# Properties predicted by machine learning for possibly hypothetical materials

Calculations on the (112) surface of CsTlSeO4 in I-4, No. 82 with ML-r²SCAN+rVV10 yield a surface energy of 0.29 J/m2. With ML-DFT (r2SCAN), we obtain for ordered MnSn0.5Ge0.5 in P6/mmm, No. 191 a bulk modulus of 73 GPa.